1. sodium(110)/yttrium tantalate (−111): ML-r2SCAN+rVV10 (remark: this method failed a lab check) separation work 0.53 J/m^2